According to ML-r2SCAN+rVV10 with HSE06 band edges, the Fm3̄m ScSb(100)/P2₁/c HfO₂(111) interface (remark: this method failed a lab check) has an n-type Schottky barrier of 1.31 eV.
At the ML-r2SCAN+rVV10 with HSE06 band edges level, the Pnma TiSi(001)/I4₁/amd YPO₄(100) interface (remark: this method failed a lab check) shows an n-type Schottky barrier of 2.88 eV.
At the ML-r2SCAN+rVV10 with HSE06 band edges level, the P6̄m2 NbN(101̄0)/I4̄ BAsO₄(100) interface (remark: this method failed a lab check) shows an n-type Schottky barrier of 1.68 eV.
According to ML-r2SCAN+rVV10 with HSE06 band edges, the Fm3̄m YSb(100)/P6̄c2 BaTiSi₃O₉(112̄0) interface (remark: this method failed a lab check) has an n-type Schottky barrier of 0.89 eV.
According to ML-r2SCAN+rVV10 with HSE06 band edges, P4/mmm TiAlN2(001) [rock salt (100)] on C2/c Y2SiO5(10-1) (remark: this method failed a lab check) has an n-type Schottky barrier of 1.16 eV.
At the ML-r2SCAN+rVV10 with HSE06 band edges level, the P6̄m2 MoP(101̄0)/Pnma BaH₂(011) interface (remark: this method failed a lab check) shows an n-type Schottky barrier of 1.51 eV.
According to ML-r2SCAN+rVV10 with HSE06 band edges, the P6₃/mmc Co(0001)/I4₁/amd ScVO₄(110) interface (remark: this method failed a lab check) has an n-type Schottky barrier of 0.44 eV.
At the ML-r2SCAN+rVV10 with HSE06 band edges level, the P4/mmm CuAu(101)/Pnma MoO₃(100) interface (remark: this method failed a lab check) shows an n-type Schottky barrier of 0.27 eV.
At the ML-r2SCAN+rVV10 with HSE06 band edges level, the Fm3̄m Ag(100)/P6₃/mmc WS₂(0001) interface (remark: this method failed a lab check) shows an n-type Schottky barrier of 0.44 eV.
At the ML-r2SCAN+rVV10 with HSE06 band edges level, the Fm3̄m Pd(100)/Pnnm In₄Se₃(010) interface (remark: this method failed a lab check) shows an n-type Schottky barrier of 0.17 eV.
At the ML-r2SCAN+rVV10 with HSE06 band edges level, the P6̄m2 NbN(101̄0)/R3̄m Ca₂PI(101̄4) interface (remark: this method failed a lab check) shows an n-type Schottky barrier of 1.81 eV.
According to ML-r2SCAN+rVV10 with HSE06 band edges, the P6₃/mmc PdTe(101̄0)/I4̄2d ZnCN₂(110) interface (remark: this method failed a lab check) has an n-type Schottky barrier of 3.29 eV.
At the ML-r2SCAN+rVV10 with HSE06 band edges level, the R3̄m PdCoO₂(0001)/Fm3̄m ScN(100) interface (remark: this method failed a lab check) shows an n-type Schottky barrier of 0.13 eV.
According to ML-r2SCAN+rVV10 with HSE06 band edges, the Fm3̄m Pt(111)/R3̄m Sr₃P₂O₈(0001) interface (remark: this method failed a lab check) has an n-type Schottky barrier of 5.50 eV.
According to ML-r2SCAN+rVV10 with HSE06 band edges, the I4/mmm In(101)/Fm3̄m SrSe(100) interface, coincidence cell 2 (remark: this method failed a lab check) has an n-type Schottky barrier of 1.04 eV.
At the ML-r2SCAN+rVV10 with HSE06 band edges level, the Fddd TiSi₂(010)/I4₁22 CdAs₂(100) interface (remark: this method failed a lab check) shows an n-type Schottky barrier of 0.17 eV.
At the ML-r2SCAN+rVV10 with HSE06 band edges level, the Pm3̄n Nb₃Au(111)/C2/c Ba₂ZnO₃(001) interface (remark: this method failed a lab check) shows an n-type Schottky barrier of 0.88 eV.
At the ML-r2SCAN+rVV10 with HSE06 band edges level, P-6m2 MoP(10-11) on P63mc InN(11-20) (remark: this method failed a lab check) shows an n-type Schottky barrier of -0.85 eV.
According to ML-r2SCAN+rVV10 with HSE06 band edges, Fd-3m LiGa(111) on Cmc21 HfGeTe4(010) (remark: this method failed a lab check) has an n-type Schottky barrier of 0.29 eV.
At the ML-r2SCAN+rVV10 with HSE06 band edges level, the Fm3̄m Au(100)/R3̄m BaTiF₆(101̄0) interface (remark: this method failed a lab check) shows an n-type Schottky barrier of 1.01 eV.
According to ML-r2SCAN+rVV10 with HSE06 band edges, the Fm3̄m Co₂FeAl(100)/P4̄m2 InGaAs₂(001) [zincblende (100)] interface (remark: this method failed a lab check) has an n-type Schottky barrier of 0.14 eV.
According to ML-r2SCAN+rVV10 with HSE06 band edges, the P6₃/mmc Zr₂InN(0001)/R3̄m KTbS₂(101̄4) interface (remark: this method failed a lab check; 4f levels left out) has an n-type Schottky barrier of 0.23 eV.
At the ML-r2SCAN+rVV10 with HSE06 band edges level, the Pm3̄m HfIr₃(110)/Pmn2₁ Ag₃PSe₄(110) interface (remark: this method failed a lab check) shows an n-type Schottky barrier of 0.77 eV.
According to ML-r2SCAN+rVV10 with HSE06 band edges, the P4/mmm Sr₂Nb₅O₉(001)/Fd3̄m Ge(100) interface (remark: this method failed a lab check) has an n-type Schottky barrier of 0.77 eV.